Surrogate-model predictions

Cmcm YGe3(010) on P21/m Bi2In4S9(100) by ML-r²SCAN+rVV10 (remark: this method failed a lab check: work of separation) -> work of separation 1.44 J/m²
Pnma YScO3(001) on Amm2 BaTiO3(010) by ML-r²SCAN+rVV10 -> work of separation 2.76 J/m²
Pm-3m HfIr3(100) on F-43m GaSb(100) by ML-r²SCAN+rVV10 (remark: this method failed a lab check: work of separation) -> work of separation 3.82 J/m²
tetragonal Bi$_{2}$O$_{2}$Te(103) grown on rhombohedral KLuS$_{2}$(10-14) by ML-r²SCAN+rVV10 -> work of separation 0.94 J/m²
Pm-3m CsCl(110) on Fm-3m K2Te(110) by ML-r²SCAN+rVV10 -> work of separation 0.45 J/m²
TaN(10-11) [P-62m] grown on tetragonal SnO(001) by ML-r²SCAN+rVV10 (remark: this method failed a lab check: work of separation) -> work of separation 0.92 J/m²
cubic Al(110) grown on cubic Li$_{3}$NbO$_{4}$(110) by ML-r²SCAN+rVV10 (remark: this method failed a lab check: work of separation) -> work of separation 0.97 J/m²
cubic HfC(100) grown on orthorhombic GeAsSe(001) by ML-r²SCAN+rVV10 (remark: this method failed a lab check: work of separation) -> work of separation 0.52 J/m²
cubic HfO$_{2}$(111) grown on hexagonal LiO(0001) by ML-r²SCAN+rVV10 -> work of separation 0.73 J/m²
tetragonal NbIr(100) grown on orthorhombic NaMgF$_{3}$(001) by ML-r²SCAN+rVV10 (remark: this method failed a lab check: work of separation) -> work of separation 1.11 J/m²
cubic BP(111)B grown on hexagonal ZnO(0001)B by ML-r²SCAN+rVV10 -> work of separation 2.35 J/m²
cubic InTe(111) grown on hexagonal WC(10-11) by ML-r²SCAN+rVV10 -> work of separation 2.05 J/m²